crystal; space group; functional; linear absorption coefficient (direct transitions, 589 nm) [per μm]
sodium lutetium manganese sulfide Na2Lu4Mn2S11; Fd-3m, No. 227; ML-r2SCAN+rVV10 shifted to the HSE06 gap; 14